Within ML-r2SCAN+D3, amorphous silicon-selenium-sulfur (19 at.% Si, 72 at.% Se and 9 at.% S) (remark: a learned potential made the glass) is found to have an estimated band gap excluding tail states of 1.94 eV.

Pt3Sn(111) on HfO2(100) (polar orthorhombic hafnia structure) was studied in ML-r2SCAN+rVV10 with HSE06 band edges, where its Φ_Bn equals 2.35 eV.

Within ML-r2SCAN+rVV10, a-Sn-Zn-Ga-In-O (cation ratio Sn:Zn:Ga:In = 53:33:11:3) (remark: a learned potential made the glass) is found to have an E of 119 GPa.

Within ML-r2SCAN+rVV10, the YB2(10-11)/hexagonal CdS(11-20) interface, lattice match 4 (remark: this method failed a lab check) is found to have a W_sep of 1.50 J/m².

AuGa3Sc2 (space group Fmmm, no. 69) was studied in ML-DFT (r2SCAN), where its estimated band gap equals 0.00 eV.

Au6CaGaSc (space group R-3m, no. 166) was studied in ML-hybrid DFT (HSE06), where its estimated band gap equals 0.00 eV.

Within ML-DFT (r2SCAN), IrTa2 (space group I4/mmm, no. 139) is found to have an E_form of -0.47 eV/atom.

N at the Te position (N_{Te}) in AsInLi10Te6 (space group Pnma, no. 62) was studied in ML-hybrid DFT (HSE06) (remark: further charges may be stable), where its transition level ε(0/−) measured from the VBM equals 0.30 eV.